Estimates, from a fitted model

# ML-estimated compression modulus [GPa]; ML-estimated point of fusion [kelvins]; ML-estimated shear modulus μ [GPa]; ML-estimated formation energy [eV/atom]; ML-estimated volume per atom [Å³]
ReSrH9 is 26.5 671 17.9 -0.22 9.66
Hg2RbI5 is 11.5 533 5.6 -0.66 42.5
Nb0.9Ce0.1C0.964 is 265 3069 176 -0.68 11.82
NbGdS4 is 79 1548 30.5 -1.6 21.4
InAs0.82P0.18 is 60 1169 29.6 -0.31 27.4
CeIr is 109 1800 27.8 -0.8 22.0
K5Si2Au is 17.8 896 8.8 -0.19 34.3
Ca2CuFeO3Se is 96 1608 45.5 -2.1 14.20
Ga4Tb2O9 is 177 2025 87 -2.8 11.59
V2TaN2 is 268 2394 147 -1.0 10.76
Yb2SrS4 is 69 1907 32.8 -2.3 23.5
PdSnMn is 82 1184 26.9 -0.41 19.46
YbV2 is 84 1360 28.0 0.03 18.85
MoSn is 139 1716 78 -0.01 18.91
Ba0.92Ni4Sb5.7Sn6.3 is 85 1068 44.1 -0.32 23.1
BaY2Al2O7 is 152 2062 91 -3.7 12.32